Learned estimates of DFT results for possibly hypothetical materials (not calculations)

crystal; method; remark; effective work function (EWF) [eV]
crystalline MoAlC2 on amorphous Al2O3 with 4.5 O/nm² between them; ML-r2SCAN; "a learned potential made the glass; this method failed a lab check"; 4.16